Machine-learning estimates, not calculations

monoclinic hafnium oxide, substitutional Sc on the Hf site adjacent to substitutional N on the O site by ML-predicted DFT-HSE06 -> binding energy (positive if they attract) (between neutral defects) 1.64 eV